Predictions of a model fitted to DFT

ThBeSbN (P4/nmm), (111) surface | ML-r2SCAN+rVV10 | ionization energy 3.73 eV
RbBaSbO4 (#129), (101)-oriented surface | ML-r2SCAN+rVV10 | ionization energy 4.32 eV